Estimated by a model fitted to DFT

[ML-HSE06] α-Al2O3 (space group R-3c), Hf on Al's site next to interstitial Mn (remark: shallow levels aren't counted): (2+/3+) CTL below the CBM = 5.35 eV
[estimated HSE06] HfZrO4 (space group Pc), Ga on Hf's site next to Li on Zr's site, an ordered alloy (remark: shallow levels aren't counted): (2−/1−) CTL below the CBM = 4.12 eV